Compound  Symmetry  Theory  B0 [GPa]
Rb₂TeBr₆  R-3, #148  ML-r2SCAN+rVV10  14.2